# Estimates from a network trained on simulations for known or invented materials (not first-principles results)

tetragonal La2TiPt4Al3 in P-4m2, no. 115 by ML-DFT (r2SCAN) -> plasma frequency 2.86 eV